Machine-learning estimates, not calculations

ML-estimated r2SCAN+rVV10 run on Zr3Te (101) [I-4]/TaBO4 (100) [I4_1/amd] junction (remark: this method failed a lab check: work of separation) finished: work of separation = 1.85 J m⁻²